Surrogate-model predictions

The Be<sub>i</sub>–Si<sub>Hf</sub> pair in monoclinic HfO<sub>2</sub> [P2<sub>1</sub>/c] was studied in ML-predicted HSE06 hybrid DFT (remark: shallow levels aren't counted), where its (2+/0) charge transition level above the VBM equals 3.92 eV.
Si<sub>i</sub> migration in ZrHfO<sub>4</sub> [Pc] (ordered ferroelectric, q = 0) was studied in ML-estimated r2SCAN meta-GGA, where its migration barrier equals 1.25 eV.